A fitted model's guesses for possibly hypothetical materials (not calculations).

[ML-DFT-HSE06] Cl2Sn (R-3m): electronic part of the relative permittivity (εel) = 4.23
[ML-DFT-r2SCAN] amorphous ZrO2–crystalline MoZr interface, with 2 interfacial O atoms per nm² (remark: a learned potential made the glass; this method failed a lab check): metal gate effective work function = 3.63 eV
[ML-DFT-r2SCAN] amorphous Ta48Cu35Al17 oxide (remark: a learned potential made the glass): static relative permittivity = 15.4
[ML-DFT-r2SCAN] C15H11MnN12(010) surface (P-1), from the bulk band edges: ionization potential (IP) = 5.20 eV
[ML-DFT-r2SCAN] amorphous Al2O3–ScHf interface (remark: a learned potential made the glass; this method failed a lab check): metal gate effective work function = 3.50 eV
[ML-DFT-HSE06] CoIr6O36Sc17 (P1): predicted band-gap energy = 2.77 eV
[ML-r2SCAN+rVV10] BaMg3Si4P8 (P-4): shear modulus μ = 35.9 GPa
[ML-DFT-r2SCAN] Ag2CaF6Sr (P21/c): predicted band-gap energy = 2.70 eV